Surrogate-model predictions

1. zinc-blende SiGe, Cu-Be pair (CuGe–BeSi), an ordered alloy: ML-HSE06 binding energy ((Be(Si)-Cu(Ge))^× formed from Be(Si)′′ + Cu(Ge)^× + 2 h⁺, positive if bound) 0.79 eV
2. rutile SnO2, N-S pair (N(i)–S(O)): ML-predicted HSE06 (remark: shallow levels aren't counted) E(+3/+6) - E_VBM 0.55 eV
3. Si-I, Cu-Pt pair (Cu(i)–Pt(Si)): ML-estimated HSE06 binding energy ((Pt(Si)-Cu(i))′ formed from Pt(Si)′ + Cu(i)^×, positive if bound) 1.05 eV
4. bixbyite In2O3 in Ia-3, Ga on O's site next to Sb on In's site: ML-predicted HSE06 (remark: shallow levels aren't counted) E(+2/+5) - E_VBM 1.33 eV
5. monoclinic ZrO2 in P21/c, W-Mg pair (WZr–MgZr): estimated HSE06 (remark: shallow levels aren't counted) E(0/+2) - E_VBM 0.98 eV
6. diamond-cubic Ge in Fd-3m, Si-Se pair (SiGe–SeGe): surrogate HSE06 binding energy ((Se(Ge)-Si(Ge))^× formed from Se(Ge)^•• + Si(Ge)^× + 2 e⁻, positive if bound) 0 eV
7. monoclinic HfO2 in P21/c, Cu-vacancy pair (Cu(i)–V(O)): ML-estimated HSE06 binding energy (E_F = E_v + E_g/2, positive if bound) 0.26 eV
8. wurtzite AlN in P63mc, Ni-Zr pair (Ni(i)–Zr(Al)): ML-estimated HSE06 (remark: shallow levels aren't counted) E(+1/+2) - E_VBM 1.8 eV
9. ZnS in F-43m, interstitial Be (Be(i)) diffusion, zinc-blende, +2 charge state: ML-estimated r2SCAN migration barrier 0.8 eV
10. GeO2 in P42/mnm, interstitial Sb (Sb(i)) diffusion, rutile, +1 charge state: surrogate r2SCAN migration barrier 0.88 eV
11. InP in F-43m, P-vacancy-assisted migration of P-site Te, zinc-blende, -2 charge state: ML-predicted HSE06 migration barrier 2.75 eV
12. zircon-type HfSiO4, vacancy-Nb pair (VHf–NbSi): estimated HSE06 (remark: shallow levels aren't counted) E(−4/−3) - E_VBM 6.03 eV
13. 4H-SiC in P63mc, Mg on Si's site next to interstitial K: ML-HSE06 binding energy (neutral pair from neutral constituents, positive if bound) 3.46 eV
14. BAs in F-43m, interstitial vanadium diffusion, zinc-blende, +2 charge state: ML-predicted r2SCAN migration barrier 2.62 eV
15. wurtzite GaN, N-Ag pair (N(i)–Ag(Ga)): surrogate HSE06 (remark: shallow levels aren't counted) E(−1/0) - E_VBM 1.6 eV
16. Si3N4 in P63/m, Se migration by the vacancy mechanism, β-phase, on N's site, paired with a vacancy of N, charge 0: ML-estimated r2SCAN migration barrier 5.2 eV
17. rutile TiO2 in P42/mnm, As on O's site next to a vacancy of O: surrogate HSE06 binding energy ((As(O)-V(O))^••••• formed from As(O)^••• + V(O)^••, positive if bound) 0.5 eV
18. low quartz (SiO2), K-F pair (K(i)–F(i)): ML-predicted HSE06 binding energy (p-type limit, E_F = E_v, positive if bound) -0.48 eV
19. α-SnO in P4/nmm, F on O's site next to Mg on Sn's site: estimated HSE06 binding energy (n-type limit, E_F = E_c, positive if bound) 0.69 eV
20. MoS2 in P63/mmc, interstitial Ca (Ca(i)) diffusion, bulk 2H, +2 charge state: estimated HSE06 migration barrier 1.31 eV
21. rhombohedral AlLaO3, P-Be pair (PLa–BeAl): ML-predicted HSE06 (remark: shallow levels aren't counted) E(−1/+1) - E_VBM 3.33 eV
22. alpha-Al2O3 in R-3c, Hf-Ca pair (HfAl–CaAl): ML-predicted HSE06 (remark: shallow levels aren't counted) E_CBM - E(+1/+2) 7.8 eV
23. cubic Sc2O3 in Ia-3, P on O's site next to Re on Sc's site: ML-estimated HSE06 (remark: shallow levels aren't counted) E(+7/+8) - E_VBM 0.66 eV
24. Y2O3 in Ia-3, B migration by the interstitial mechanism, bixbyite, charge +3: estimated HSE06 migration barrier 2.11 eV